{"compound": "Ir host with O solute at T = 500 K", "method": "ML-r2SCAN", "Gibbs free energy of grain boundary segregation [eV]": -1.43}